Surrogate-model predictions

According to ML-estimated r2SCAN+rVV10, tetragonal ZnF2 (101) covered by tetragonal BaMoO4 (101) has a work of separation of 0.7 J/m².